At the ML-DD-RSH-CAM with spin-orbit coupling level, FrNpTe2 (P63/mmc) shows a predicted energy gap of 1.50 eV.
At the ML-r2SCAN+U level, NiTi11O24 (101) (P2) shows an ionisation energy of 7.40 eV.
At the ML-r²SCAN level, Mg2Y on AlGaN2(000-1) shows an interfacial energy γ of -0.39 J/m2.
According to ML-r2SCAN+rVV10, a neutral S vacancy in YZrAsS5 (P63mc) (S-rich) has an energy of formation of 1.89 eV.